Estimated by a model fitted to DFT

- polar orthorhombic HfO2 (space group Pca2_1), O-As pair (O_i–As_Hf): estimated HSE06 (remark: shallow levels aren't counted) (-/3-) level relative to the valence band maximum 3.62 eV
- 4H-SiC (space group P6_3mc), O-Be pair (O_i–Be_C): ML-HSE06 complex binding energy (Be_C^{2-} + O_i^{0} → (Be_C-O_i)^{2-}, isolated defects minus complex) 0.74 eV
- diamond-cubic Si (space group Fd-3m), Si-vacancy-assisted migration of Si-site Cu, q=-2: ML-estimated r2SCAN migration barrier 1.25 eV
- cubic BAs (space group F-43m), interstitial F next to interstitial H: surrogate HSE06 complex binding energy (F_i^{-} + H_i^{+} → (F_i-H_i)^{0}, isolated defects minus complex) 1.5 eV
- tungstenite (WS2) (space group P6_3/mmc), Nb-Ge pair (NbW–GeW): ML-HSE06 complex binding energy (Ge_W^{2-} + Nb_W^{-} → (Ge_W-Nb_W)^{3-}, isolated defects minus complex) -1.06 eV
- c-In2O3, Ca-Ca pair (CaIn–CaIn): estimated HSE06 complex binding energy (Ca_In^{-} + Ca_In^{0} → (Ca_In-Ca_In)^{-}, isolated defects minus complex) 0.33 eV
- zinc-blende ZnS, In-Al pair (InZn–AlZn): ML-HSE06 complex binding energy (Al_Zn^{+} + In_Zn^{0} + e⁻ → (Al_Zn-In_Zn)^{0}, isolated defects minus complex) 0.17 eV
- zinc-blende GaAs, Ni-O pair (Ni_i–O_As): surrogate HSE06 complex binding energy (O_As^{+} + Ni_i^{0} → (O_As-Ni_i)^{+}, isolated defects minus complex) 0.5 eV
- zinc-blende CdTe (space group F-43m), diffusion of interstitial Be, q=+2: ML-predicted HSE06 migration barrier 0.65 eV
- sinoite (Si2N2O), Si-Be pair (Si_i–Be_Si): ML-estimated HSE06 complex binding energy (Be_Si^{2-} + Si_i^{+} → (Be_Si-Si_i)^{-}, isolated defects minus complex) 2.69 eV
- tetragonal SrTiO3 (space group I4/mcm), F on O's site next to Re on Sr's site: ML-predicted HSE06 complex binding energy (neutral defects, isolated defects minus complex) -0.02 eV
- alpha-Al2O3 (space group R-3c), F-Cr pair (F_i–Cr_i): ML-predicted HSE06 (remark: shallow levels aren't counted) (-/2-) level's depth below the conduction band minimum 0.25 eV
- rutile TiO2 (space group P4_2/mnm), Fe-C pair (Fe_i–C_i): ML-predicted HSE06 complex binding energy (C_i^{2+} + Fe_i^{+} → (C_i-Fe_i)^{3+}, isolated defects minus complex) 0.32 eV
- wurtzite AlN (space group P6_3mc), Ga-As pair (GaAl–AsN): ML-predicted HSE06 (remark: shallow levels aren't counted) (3+/2+) level relative to the valence band maximum 0.48 eV
- monoclinic HfZrO4 (space group Pc), O-Sc pair (O_i–Sc_Zr), an ordered alloy: surrogate HSE06 (remark: shallow levels aren't counted) (2+/+) level's depth below the conduction band minimum 4.95 eV
- β-Ga2O3 (space group C2/m), interstitial F next to interstitial O: ML-predicted HSE06 (remark: shallow levels aren't counted) (0/-) level relative to the valence band maximum 1.96 eV
- cubic C (space group Fd-3m), vacancy-Ge pair (VC–GeC): surrogate HSE06 complex binding energy (Ge_C^{0} + V_C^{-} → (Ge_C-V_C)^{-}, isolated defects minus complex) 6.71 eV
- zinc-blende ZnTe (space group F-43m), diffusion of interstitial Pt, q=0: ML-predicted r2SCAN migration barrier 0.63 eV
- hexagonal La2O3 (space group P-3m1), Be-In pair (Be_i–In_La): ML-HSE06 complex binding energy (In_La^{2-} + Be_i^{0} → (In_La-Be_i)^{2-}, isolated defects minus complex) 0.5 eV
- rock-salt MgO, Sc-O pair (ScMg–OMg): estimated HSE06 complex binding energy (O_Mg^{0} + Sc_Mg^{+} → (O_Mg-Sc_Mg)^{+}, isolated defects minus complex) 0.61 eV
- β-Si3N4 (space group P6_3/m), Ti-Se pair (TiSi–SeN): ML-predicted HSE06 complex binding energy (Se_N^{-} + Ti_Si^{-} → (Se_N-Ti_Si)^{2-}, isolated defects minus complex) 0.41 eV
- quartz-type GeO2, pair made of a vanadium interstitial defect and a Sr dopant on a Ge site: surrogate HSE06 (remark: shallow levels aren't counted) (+/0) level relative to the valence band maximum 1.98 eV
- BeO (space group P63mc), Au migration by the interstitial mechanism, wurtzite, charge -1: ML-r2SCAN migration barrier 1.15 eV
- α-quartz SiO2 (space group P3221), F on O's site next to K on Si's site: ML-predicted HSE06 complex binding energy (F_O^{+} + K_Si^{-} → (F_O-K_Si)^{0}, isolated defects minus complex) 3.75 eV
- tetragonal HfSiO4 (space group I4_1/amd), Sn-Lu pair (SnSi–LuHf): ML-predicted HSE06 (remark: shallow levels aren't counted) (-/3-) level relative to the valence band maximum 5.99 eV
- fluorite CaF2, Re-La pair (ReCa–LaCa): ML-HSE06 (remark: shallow levels aren't counted) (2+/+) level relative to the valence band maximum 6.2 eV
- zinc-blende ZnSe (space group F-43m), diffusion of interstitial Zr, q=+4: ML-r2SCAN migration barrier 1.8 eV
- zinc-blende GaSb (space group F-43m), Ga-vacancy-assisted migration of Ga-site Y, q=+3: surrogate HSE06 migration barrier 1.96 eV
- ZrSiO4 (space group I41/amd), Al on Si's site next to Cl on O's site: surrogate HSE06 complex binding energy (Al_Si^{-} + Cl_O^{+} → (Al_Si-Cl_O)^{0}, isolated defects minus complex) 0.84 eV